Approximate values from a learned model for known or invented materials.

formula & space group & functional & electron-phonon resistivity at 300 K [uOhm cm] \\
\hline
NNi15Sb4Ta10 & Pm & ML-PBEsol + spin-orbit coupling & 135 \\
B4HfLa & P6/mmm & ML-DFT-r2SCAN & 13 \\
B7Ta3Ti4 & P4/mmm & ML-DFT-r2SCAN & 15 \\
Ag7Cd6 & R-3m & ML-DFT-r2SCAN & 9 \\